AsMo$_8$Si$_{15}$ [No. 99] by ML-r2SCAN meta-GGA => modulus of elasticity in tension 407 GPa
K2PdSi5S12 [P1] by ML-r2SCAN meta-GGA => modulus of elasticity in tension 21.7 GPa
AgCoCs$_2$H$_6$ [No. 164] by ML-r2SCAN+rVV10 => modulus of elasticity in tension 25.1 GPa
AgLaO$_8$S$_2$ [No. 119] by ML-r2SCAN+U => modulus of elasticity in tension 46.5 GPa
LiCa2InClF7 [P-3] by ML-r2SCAN meta-GGA => modulus of elasticity in tension 69 GPa
Ag$_3$Ba$_6$N$_7$Rh$_3$Ta$_2$Ti$_2$ [No. 119] by ML-r2SCAN+rVV10 => modulus of elasticity in tension 98 GPa
CuRh$_{64}$Ti$_3$W$_2$ [No. 123] by ML-r2SCAN meta-GGA => modulus of elasticity in tension 394 GPa
Ti4BN2 [Cmcm] by ML-r2SCAN meta-GGA => modulus of elasticity in tension 372 GPa
F$_{20}$IrNa$_7$Os$_2$ [No. 14] by ML-r2SCAN meta-GGA => modulus of elasticity in tension 44.7 GPa
BaGeTa$_3$ [No. 99] by ML-r2SCAN meta-GGA => modulus of elasticity in tension 91 GPa
BiI$_2$SiY [No. 12] by ML-r2SCAN+D4 => modulus of elasticity in tension 21.3 GPa
Ca$_3$La$_4$Pt$_2$Si$_2$Sn$_{12}$ [No. 63] by ML-DFT (PBEsol) => modulus of elasticity in tension 84 GPa
O$_{24}$Sc$_6$Ti$_4$V [No. 148] by ML-r2SCAN+U => modulus of elasticity in tension 167 GPa
dicalcium stannide (Ca$_2$Sn) [No. 62] by ML-r2SCAN+rVV10 => modulus of elasticity in tension 53 GPa
B$_4$Ca$_2$Pt$_3$Rh [No. 115] by ML-r2SCAN meta-GGA => modulus of elasticity in tension 190 GPa
Ag$_{15}$Au$_5$Ba$_{18}$Pd$_4$Y$_6$ [No. 99] by ML-r2SCAN meta-GGA => modulus of elasticity in tension 34.4 GPa
B$_2$SrTe$_4$ [No. 66] by ML-r2SCAN+rVV10 => modulus of elasticity in tension 50 GPa
Ba$_2$Ca$_5$La$_5$Sc$_8$ [No. 15] by ML-r2SCAN meta-GGA => modulus of elasticity in tension 35.4 GPa
CCaFe$_9$Ga$_4$ [No. 194] by ML-r2SCAN meta-GGA => modulus of elasticity in tension 164 GPa
As$_4$Ba$_2$Te [No. 62] by ML-r2SCAN+rVV10 => modulus of elasticity in tension 46.5 GPa
Ba2Al3Ag6Sn3Au13 [Pmm2] by ML-r2SCAN meta-GGA => modulus of elasticity in tension 66 GPa
AsKS$_2$ [No. 146] by ML-DFT (PBEsol) => modulus of elasticity in tension 17.6 GPa
La$_3$Se$_2$ [No. 166] by ML-r2SCAN+rVV10 => modulus of elasticity in tension 68 GPa
BaO$_{12}$Se$_2$Y [No. 14] by ML-r2SCAN+U => modulus of elasticity in tension 45.5 GPa